Rough figures, taken from calculations and perturbed at random.

The short answer is that the approximate PBE0 metastable transition level above valence band (+2/+1) for a pair made of the O self-interstitial and the O self-interstitial (O_i–O_i) in GaInO4Zn (P2/m, ordered alloy phase) is about 1.43 eV.
If you need the metastable transition level above valence band (+1/0) for an interstitial Cu atom (Cu_i) in α-Al2O3, approximate DFT-HSE06 gives 7.61 eV.
Property: metastable transition level above valence band (+3/+2); system: a pair made of N substituting for O and an interstitial H atom (N_O–H_i) in alpha-Al2O3; approximate PBE0 value: about 1.12 eV.
Approximate PBE0 puts the metastable transition level above valence band (-1/-2) for B substituting for Be (BBe) in wurtzite BeO at about 9.40 eV.
